Surrogate-model predictions

{"formula": "Tl(10-11)/PrH2(111) interface", "xc": "ML-r²SCAN+rVV10", "work of separation [J/m^2]": 1.05}
{"formula": "NbAu2(10-11)/ferroelectric orthorhombic ZrO2(110) interface", "xc": "ML-r²SCAN+rVV10", "remark": "this method failed a lab check: work of separation", "work of separation [J/m^2]": 1.9}
{"formula": "NiMnSb(111)/KYS2(0001) interface", "xc": "ML-r²SCAN+rVV10", "remark": "this method failed a lab check: work of separation", "work of separation [J/m^2]": 0.5}
{"formula": "LaGa2(10-11)/K2O(111) interface", "xc": "ML-r²SCAN+rVV10", "remark": "this method failed a lab check: work of separation", "work of separation [J/m^2]": 0.89}
{"formula": "CaO(100)/Ba2PbO4(001) interface", "xc": "ML-r²SCAN+rVV10", "work of separation [J/m^2]": 0.66}
{"formula": "Nb5Te4(110)/Pt3Si(11-1) interface", "xc": "ML-r²SCAN+rVV10", "work of separation [J/m^2]": 1.66}
{"formula": "I-43d Y2C3(110) on Pnma SrZrO3(001)", "xc": "ML-r²SCAN+rVV10", "remark": "this method failed a lab check: work of separation", "work of separation [J/m^2]": 1.83}
{"formula": "Pd4S(001)/Ba2ZnO3(001) interface", "xc": "ML-r²SCAN+rVV10", "remark": "this method failed a lab check: work of separation", "work of separation [J/m^2]": 1.47}